These calculated values have been blurred a little, so none is exact

According to approximate r2SCAN, Heᵢ migration in rutile germanium dioxide in P4₂/mnm (q=0) has a migration barrier along [0 0 1] of 0.18 eV.
According to approximate r2SCAN, titanium-vacancy-assisted migration of titanium-site magnesium in rocksalt titanium carbide in Fm-3m (remark: The search reached its limit of time before it had tried every likely hop, so a lower path is likelier than usual; In r2SCAN the search met a form with two or more host atoms on other elements' sites, 3.7 eV under the path's top; The C atoms round a vacancy of Ti can bond to each other in many ways, of which a search meets only some) has a ΔE_m for 3D migration of 6.68 eV.
At the approximate r2SCAN level, cadmium-vacancy-assisted migration of cadmium-site beryllium in zincblende cadmium telluride in F-43m (q=-2) (remark: The lowest form's or the saddle's largest moves, in the smaller cell and then in HSE06, add up to over 0.8 Å, so HSE06's value is less sure) shows a ΔE_m for 3D migration of 1.6 eV.
According to approximate r2SCAN, Pt migration by the interstitial mechanism in C in Fd-3m (diamond-cubic, charge 0) has a ΔE_m for 3D migration of 4.44 eV.
According to approximate r2SCAN, Ptᵢ migration in zincblende gallium phosphide in F-43m (q=0) has a ΔE_m for 3D migration of 1.12 eV.
At the approximate r2SCAN level, Bᵢ migration in fcc silver in Fm-3m shows a ΔE_m for 3D migration of 0.98 eV.
At the approximate r2SCAN level, W migration by the interstitial mechanism in TiO2 in P42/mnm (rutile, charge +6) shows an E_mig within the (0 0 1) plane of 1.6 eV.
At the approximate r2SCAN level, Mnᵢ migration in rutile tin dioxide in P4₂/mnm (q=+2, unpaired electrons: 5) shows a migration barrier along [0 0 1] of 0.04 eV.